Surrogate-model predictions

When Gd2BiO2(103)/Ga4GeO8(20-1) is calculated with estimated r2SCAN+rVV10 (remark: this method failed a lab check: work of separation), the work per unit area to separate the interface into two free surfaces is 1.02 J/m².
When F-43m InSb(100) on Pm-3m CsPbF3(100) is calculated with estimated r2SCAN+rVV10, the work per unit area to separate the interface into two free surfaces is 0.51 J/m².
We ran estimated r2SCAN+rVV10 on NbAu2(10-10)/ScAuSn(110) (remark: this method failed a lab check: work of separation) and found that its work per unit area to separate the interface into two free surfaces is 3.29 J/m².
When the Sb(0001)–CaSnO3(001) (orthorhombic perovskite structure) interface is calculated with estimated r2SCAN+rVV10 (remark: this method failed a lab check: a work of adhesion's change between two substrates), the reversible work per unit area to separate the interface into two free surfaces is 0.44 J/m².
When Nb5Ge3(110)/Ta6S(001) is calculated with estimated r2SCAN+rVV10, the work per unit area to separate the interface into two free surfaces is 4.93 J/m².
When Pm-3m TaIr3(111) on Fm-3m Au(100) is calculated with estimated r2SCAN+rVV10, the work per unit area to separate the interface into two free surfaces is 3.36 J/m².
We ran estimated r2SCAN+rVV10 on Nb2Se3(10-1)/Nb(100) and found that its work per unit area to separate the interface into two free surfaces is 2.57 J/m².
When P4132 Nb3Al2C(100) on Fm-3m MgS(100) is calculated with estimated r2SCAN+rVV10 (remark: this method failed a lab check: work of separation), the work per unit area to separate the interface into two free surfaces is 1.27 J/m².
We ran estimated r2SCAN+rVV10 on the K(110)–CeO2(110) (fluorite structure) interface (remark: this method failed a lab check: a work of adhesion's change between two substrates) and found that its reversible work per unit area to separate the interface into two free surfaces is 0.95 J/m².
When P3121 Se(10-10) on Pbca HfO2(010) is calculated with estimated r2SCAN+rVV10, the work per unit area to separate the interface into two free surfaces is 0.52 J/m².
When Pm-3m KZnF3(110) on Fm-3m CaF2(110) is calculated with estimated r2SCAN+rVV10, the work per unit area to separate the interface into two free surfaces is 0.83 J/m².
We ran estimated r2SCAN+rVV10 on the RuAl(110)–CoSi(001) (FeSi structure) interface (remark: this method has passed no lab check, and failed one on pairs that react) and found that its reversible work per unit area to separate the interface into two free surfaces is 4.22 J/m².
We ran estimated r2SCAN+rVV10 on Pd16S7(110)/RbNdS2(10-14) (remark: this method failed a lab check: work of separation) and found that its work per unit area to separate the interface into two free surfaces is 1.11 J/m².
We ran estimated r2SCAN+rVV10 on P6/mmm NbB2(10-11) on Cmcm Y3Ge4(001) and found that its work per unit area to separate the interface into two free surfaces is 2.1 J/m².
When TiB2(10-12)/CuGaO2(01-12) is calculated with estimated r2SCAN+rVV10 (remark: this method failed a lab check: work of separation), the work per unit area to separate the interface into two free surfaces is 2.99 J/m².
When Hf3Si2(110)/Cu(110) is calculated with estimated r2SCAN+rVV10, the work per unit area to separate the interface into two free surfaces is 4.09 J/m².
We ran estimated r2SCAN+rVV10 on the Pd(111)–HfN(110) (rock salt structure) interface (remark: this method has passed no lab check, and failed one on pairs that react) and found that its reversible work per unit area to separate the interface into two free surfaces is 4.21 J/m².
We ran estimated r2SCAN+rVV10 on TiB2(10-11)/Au(100) and found that its work per unit area to separate the interface into two free surfaces is 2.88 J/m².
We ran estimated r2SCAN+rVV10 on the RuAl(110)–Ta-ended TaN(10−11) (tungsten carbide structure) interface (remark: this method has passed no lab check, and failed one on pairs that react) and found that its reversible work per unit area to separate the interface into two free surfaces is 4.5 J/m².
We ran estimated r2SCAN+rVV10 on Im-3m Cs(110) on Pm-3m Ti3AlC(100) and found that its work per unit area to separate the interface into two free surfaces is 0.7 J/m².
We ran estimated r2SCAN+rVV10 on Au(111) on ReB2(11−20) (rhenium diboride structure) (remark: this method has passed no lab check, and failed one on pairs that react) and found that its reversible work per unit area to separate the interface into two free surfaces is 3.14 J/m².
When F-43m YNiBi(100) on I4/mmm CaO2(001) is calculated with estimated r2SCAN+rVV10, the work per unit area to separate the interface into two free surfaces is 3.4 J/m².
When NaF(100)/PrOBr(001) is calculated with estimated r2SCAN+rVV10, the work per unit area to separate the interface into two free surfaces is 0.19 J/m².
When P63/mmc Dy(0001) on Fm-3m HfN(100) is calculated with estimated r2SCAN+rVV10, the work per unit area to separate the interface into two free surfaces is 2.47 J/m².